Surrogate-model predictions

Compound  Functional  Remark  Ideal work of separation (W_sep) [J m-2]
Ni(001) bonded to Mo-terminated MoB2(0001)  surrogate r²SCAN+rVV10  this method has passed no lab check, and failed one on pairs that react  5.1
Ce(001) bonded to α-silicon nitride-type Si3N4(10−10)  surrogate r²SCAN+rVV10  this method failed its lab check  3.2